A fitted model's guesses for known or invented materials (not simulated directly):

| Formula | Symmetry | System | Functional | Remark | Result |
|---|---|---|---|---|---|
| Ag3Hf in contact with amorphous ZrO2, interfacial oxygen 4.5 nm⁻² | - | - | ML-r²SCAN | a learned potential made the glass; this method failed a lab check | effective work function 4.0 eV |
| Ge3N4 | Imma | (121) surface | ML-r²SCAN | - | ionization potential 5.7 eV |
| Ag2MgF8 | I422, no. 97 | - | ML-r²SCAN | without LO-TO splitting | top optical phonon 615 cm⁻¹ |
| junction between PbSnO3 and LaAl0.5Y0.5O3 on PbSn0.5Ti0.5O3(001) | - | - | an ML model of a dielectric-dependent hybrid + spin-orbit coupling | this method failed a lab check | hole barrier from the first layer into the second 0.6 eV |
| Ca3V in contact with amorphous Al2O3, interfacial oxygen 4.5 nm⁻² | - | - | ML-r²SCAN | a learned potential made the glass; this method failed a lab check | effective work function 3.2 eV |
| GeFeSi2 | I4/m | (001) surface | ML-RPBE | - | adsorption energy of O by RPBE -0.3 eV |
| Li2RbPS4 | P21, no. 4 | - | ML-DD-r²SCANH | - | predicted band gap 5.0 eV |
| Ba3SrCa9Mg6Pt3 | I4mm | - | ML-r²SCAN | - | energy of formation -0.3 eV per atom |
| junction between GaAsSb (25% Sb) and Al0.0625Ga0.9375As0.5P0.5 on GaAs(001) | - | - | ML-HSE06 + spin-orbit coupling | this method failed a lab check | electron barrier from the first layer into the second 0.2 eV |
| AuGaZrO4 | P1 | Au vacancy, in the growth that favours it most | ML-r²SCAN with HSE06 band edges | further charges may be stable | formation energy with Fermi level in mid gap -0.1 eV |
| Hf5Te4 | I4/m, no. 87 | (310)-oriented surface | ML-RPBE | - | adsorption energy of Cl by RPBE -1.9 eV |
| tetragonal RbAgO(110)/tetragonal AlInAs2(100) [zincblende (110)] | - | - | ML-r²SCAN+rVV10 | this method failed a lab check | work of separation 0.5 J/m² |